{"compound": "Zr3Al13Pt27Au3", "space_group": "P-4m2", "system": "(001) surface", "method": "ML-DFT-r2SCAN", "surface energy per unit area [J m⁻²]": 1.05}
{"compound": "As4Te3S3", "space_group": "P1", "method": "ML-r2SCAN+rVV10", "remark": "without LO-TO splitting", "maximum zone-center phonon frequency (no LO-TO splitting) [cm^-1]": 339}
{"compound": "NiSi3 on amorphous HfO2", "method": "ML-DFT-r2SCAN", "remark": "a learned potential made the glass; this method failed a lab check", "EWF [eV]": 3.78}
{"compound": "NdSbON2", "space_group": "C2", "method": "ML-DFT-r2SCAN", "remark": "4f levels left out", "predicted bandgap [eV]": 1.76}
{"compound": "rhombohedral Zn16Y2Li", "space_group": "R3m, No. 160", "system": "(0001) surface plane", "method": "ML-DFT-PBEsol", "E_vac − EF [eV]": 3.91}
{"compound": "rhombohedral Au3Nb8N4", "space_group": "R3m, No. 160", "method": "ML-DFT-r2SCAN", "E_form [eV per atom]": -0.79}
{"compound": "trigonal In3NiTi4", "space_group": "P-3m1, No. 164", "method": "ML-DFT-r2SCAN", "predicted bandgap [eV]": 0.00}
{"compound": "monoclinic V3CdO8", "space_group": "P2_1/m, No. 11", "method": "ML-r2SCAN, quasi-harmonic to first order", "r²SCAN orientation-averaged coefficient of linear thermal expansion at 300 K [10⁻⁶/K]": 7.1}
{"compound": "Ba2Sr3Au4", "space_group": "P21/c", "method": "ML-DFT-r2SCAN", "predicted bandgap [eV]": 0.00}
{"compound": "Ti3AlC2/diamond (001) stack", "method": "ML-r2SCAN with HSE06 band edges", "remark": "this method failed a lab check", "n-SBH [eV]": 3.98}
{"compound": "56.2Al2O3-35.9SiO2-7.8TiO2 glass (mol%)", "method": "ML-DFT-r2SCAN", "remark": "a learned potential made the glass", "per-atom formation energy [eV per atom]": -3.07}
{"compound": "ZrTcO4", "space_group": "I41md", "system": "Hf on Zr's site", "method": "ML-r2SCAN with HSE06 band edges", "remark": "further charges may be stable", "charge-state transition level (0/−) referenced to the VBM [eV]": 2.49}
{"compound": "orthorhombic Ni2GeSi", "space_group": "Pmn2_1, No. 31", "method": "ML-DFT-r2SCAN", "bulk resistivity at room temperature [μΩ·cm]": 10.2}
{"compound": "TiHf5N8", "space_group": "P4332", "system": "(100) surface", "method": "ML-DFT-r2SCAN", "surface energy per unit area [J m⁻²]": 1.50}
{"compound": "P2_1/c Ca3WO6 (010)/F-43m InP (100) heterojunction", "method": "ML-r2SCAN+rVV10 with HSE06 band edges", "barrier height for holes going from Ca3WO6 to InP [eV]": -2.87}
{"compound": "MgB2/Ga2AsSb (001) stack", "method": "ML-DFT-r2SCAN", "interfacial energy [J m⁻²]": 0.75}